Surrogate-model predictions

Q: What does ML-r2SCAN+rVV10 give for P4/nmm TmOI(001) on a R3̄m Ba₃As₂O₈(011̄2) substrate?
A: The work of separation W_sep is 0.26 J m-2.

Task: estimate the ML-r2SCAN+rVV10 result for Cmcm NiB(111) on a P4/mbm Nb₃B₂(100) substrate.
Answer: work of separation W_sep 4.25 J m-2

Q: What does ML-r2SCAN+rVV10 give for Im3̄m W(110) on a P6/mmm SrAg₅(0001) substrate?
A: The work of separation W_sep is 2.92 J m-2.

Task: estimate the ML-r2SCAN+rVV10 result for P3̄m1 BaMg₂Sb₂(0001) on an Immm CsO(011) substrate.
Answer: work of separation W_sep 0.23 J m-2